# Approximate values from a learned model for real and hypothetical materials

Crystal	Symmetry	System	Method	E_surf [J/m^2]
ZnPt₄Y₂Ge₃	No. 115	(101) slab	ML-GGA-PBEsol	1.3